Machine-learning estimates:

uranium protactinium gallium fluoride (UPa2Ga3F18) (No. 64), (131) surface, from the bulk band edges
functional: ML-r²SCAN+U
valence band maximum below the vacuum level: 5.20 eV

Sc(NLi3)I3 (P-1), (21-1) surface, from the bulk band edges
functional: ML-HSE
valence band maximum below the vacuum level: 6.02 eV